Read every value below as a machine-learned estimate of what the stated method would give, not as a calculation or measurement. Some random noise has been added.

What does surrogate HSE06 give for the binding energy (positive if they attract) (between neutral defects) of the (Ru(i)–Ti(Al)) defect complex in alpha-Al2O3? 0.7 eV.
As for the selenium–tungsten complex (Se(Ge)–W(Ge)) in zinc blende Si0.5Ge0.5 (compositionally ordered alloy), the binding energy (positive if they attract) (between neutral defects) with surrogate HSE06 comes out at 1.53 eV.
Modelling K on Si(111) with selenium substituting for Si at the interface (remark: an idealized interface) with surrogate r2SCAN, one finds that the best-site segregation energy is about -2.8 eV.
The table lists the surrogate HSE06 pairing energy for neutral pair from neutral constituents (energy released on pairing) for Zn in an interstitial position next to the O vacancy (Zn(i)–V(O)) in cuprite (Cu2O) as about 1.5 eV.
With surrogate r2SCAN, the relaxed film-substrate work of separation for the Ag(111)/MoSi2(001) (molybdenum disilicide structure) interface with boron at a coverage of 2/3 ML (remark: not checked against measurements) is 1.0 J m⁻².
System: the Ga-Ta pair (Ga_Ge–Ta_Si) in zincblende Si0.5Ge0.5 (an ordered alloy); functional: surrogate HSE06; binding energy (positive if they attract) (between neutral defects): about 0.93 eV.
The work of separation (relaxed separated slabs minus the joined interface, per unit area, with the impurity on its preferred side) that surrogate r2SCAN+rVV10 assigns to the Al(111)/MoSi2(001) (molybdenum disilicide structure) boundary decorated with chlorine at an areal density of 11.0 nm^-2 (remark: this method has passed no lab check, and failed one on pairs that react) is 0.5 J m⁻².
The segregation energy that surrogate r2SCAN assigns to bismuth occupying one Si site at the interface that Si(110) forms with LaGe (remark: an idealized interface) is about -1.93 eV.
The pair binding energy for neutral pair from neutral constituents (isolated defects minus complex) that surrogate HSE06 assigns to the manganese–silver complex (Mnᵢ–Ag_{Si}) in diamond cubic Si (Fd3̄m, #227) is 2.0 eV.
Within the surrogate r2SCAN approximation, the relaxed adhesion energy (work per area to split the interface, minimized over which surface keeps the impurity) for V(110) on La2SiO5(-101) (X1 oxyorthosilicate structure) with 0.83 ML of fluorine between them (remark: not checked against measurements) takes the value 0.2 J m⁻².
